Learned estimates of DFT results.

ML-r2SCAN+rVV10 run on AgMg3Pd(VO4)3 (C2/c), (201) surface finished: VBM depth below vacuum = 5.96 eV
ML-DFT (r2SCAN) run on RbTlO2 (R-3m), (10-14) surface finished: VBM depth below vacuum = 4.20 eV
ML-r2SCAN+U run on LaTi3O7 (P21/m), (001) surface finished: VBM depth below vacuum = 3.51 eV
ML-DFT (r2SCAN) run on ScBe3AlC3 (R3m), (0001) surface finished: VBM depth below vacuum = 3.46 eV